Surrogate-model predictions

## P21/c MoO2(10-1) on P63mc Ru7B3(10-10)
ML-r2SCAN+rVV10 results
work of separation: 2.3 J/m²

## δ-Ni$_2$Si(001)/cubic Lu$_2$Ti$_2$O$_7$(110) stack
ML-r2SCAN+rVV10 results
remark: this method failed a lab check: work of separation
work of separation: 1.7 J/m²

## orthorhombic GeS(100)/cubic MnS(100) stack
ML-r2SCAN+rVV10 results
work of separation: 0.5 J/m²

## LaSeF(0001)/BaSnF6(11-20) interface
ML-r2SCAN+rVV10 results
work of separation: 0.7 J/m²

## bcc Nb(110)/orthorhombic TiSi(210) stack
ML-r2SCAN+rVV10 results
work of separation: 3.7 J/m²

## rutile RuO$_2$(110)/tetragonal CoPt(100) stack
ML-r2SCAN+rVV10 results
work of separation: 2.5 J/m²

## tetragonal PdHg(110)/tetragonal ZnSnAs$_2$(110) stack
ML-r2SCAN+rVV10 results
remark: this method failed a lab check: work of separation
work of separation: 1.2 J/m²

## cubic CoSi(100)/tetragonal MnO$_2$(100) stack
ML-r2SCAN+rVV10 results
remark: this method failed a lab check: work of separation
work of separation: 2 J/m²

## Pm-3m CuAu3(110) on Fd-3m NdPt2(110)
ML-r2SCAN+rVV10 results
work of separation: 3.3 J/m²

## ε-GaSe(0001)/chalcopyrite MgGeP$_2$(101) stack
ML-r2SCAN+rVV10 results
work of separation: 0.3 J/m²

## trigonal BaZnO$_2$(01$\bar{1}$2)/tetragonal AcOCl(001) stack
ML-r2SCAN+rVV10 results
work of separation: 0.9 J/m²

## TiSi2-type RuAl$_2$(111)/scheelite-type ZrGeO$_4$(103) stack
ML-r2SCAN+rVV10 results
work of separation: 3.3 J/m²

## trigonal ThCu$_2$P$_2$(0001)/tetragonal LaCuOS(001) stack
ML-r2SCAN+rVV10 results
work of separation: 1.4 J/m²

## bcc W(100)/CaCu5-type ThIr$_5$(10$\bar{1}$0) stack
ML-r2SCAN+rVV10 results
work of separation: 5.7 J/m²

## Mo(110) on Ti-ended Ti2SC(0001) (211 MAX structure)
ML-r2SCAN+rVV10 results
remark: this method has passed no lab check, and failed one on pairs that react
work of separation: 4.6 J/m²

## tetragonal HfH$_2$(101)/orthorhombic NiSi(001) stack
ML-r2SCAN+rVV10 results
work of separation: 2.8 J/m²

## cubic HfW$_2$(100)/α-CdP$_2$(100) stack
ML-r2SCAN+rVV10 results
remark: this method failed a lab check: work of separation
work of separation: 3.3 J/m²

## trigonal HfTe$_2$(0001)/β-Ba$_2$TiO$_4$(10$\bar{1}$) stack
ML-r2SCAN+rVV10 results
remark: this method failed a lab check: work of separation
work of separation: 0.5 J/m²

## orthorhombic BiTi$_8$O$_7$(010)/413 MAX phase AlTi$_4$N$_3$(0001) stack
ML-r2SCAN+rVV10 results
work of separation: 3.4 J/m²

## Pnma Cr3C2(001) on Fm-3m SnTe(100)
ML-r2SCAN+rVV10 results
remark: this method failed a lab check: work of separation
work of separation: 2.2 J/m²

## cubic PtP$_2$(110)/perovskite NdScO$_3$(100) stack
ML-r2SCAN+rVV10 results
work of separation: 1.5 J/m²

## orthorhombic Ti$_3$B$_4$(001)/cubic Laves phase PrPt$_2$(110) stack
ML-r2SCAN+rVV10 results
work of separation: 3.4 J/m²

## Y(0001) on top of Ta-ended ε-Fe2N-type Ta$_2$N(10$\bar{1}$1)
ML-r2SCAN+rVV10 results
remark: this method has passed no lab check, and failed one on pairs that react
work of separation: 3.5 J/m²

## I4/mmm MoSi2(101) on P6/mmm ZrB2(10-11)
ML-r2SCAN+rVV10 results
work of separation: 3.2 J/m²

## hexagonal ScB$_2$(10$\bar{1}$1)/C15 NdPt$_2$(110) stack
ML-r2SCAN+rVV10 results
work of separation: 3.2 J/m²

## Pmmn Cu3Ge(001) on Fm-3m LaS(100)
ML-r2SCAN+rVV10 results
work of separation: 1.7 J/m²

## hexagonal Ti$_2$InN(0001)/rhombohedral B$_6$P(0001) stack
ML-r2SCAN+rVV10 results
remark: this method failed a lab check: work of separation
work of separation: 5.8 J/m²

## tetragonal CuAl$_2$(110)/orthorhombic FeSe$_2$(001) stack
ML-r2SCAN+rVV10 results
remark: this method failed a lab check: work of separation
work of separation: 1.9 J/m²

## monoclinic CuAl(001)/bcc K(100) stack
ML-r2SCAN+rVV10 results
work of separation: 1.3 J/m²

## hexagonal V$_2$AlC(0001)/rhombohedral RbTbSe$_2$(11$\bar{2}$0) stack
ML-r2SCAN+rVV10 results
remark: this method failed a lab check: work of separation
work of separation: 1.8 J/m²

## hexagonal BaAgSb(10$\bar{1}$0)/cubic CsAu(110) stack
ML-r2SCAN+rVV10 results
work of separation: 0.5 J/m²

## cubic SrS(100)/tetragonal Cu$_2$HgSiTe$_4$(001) stack
ML-r2SCAN+rVV10 results
work of separation: 0.6 J/m²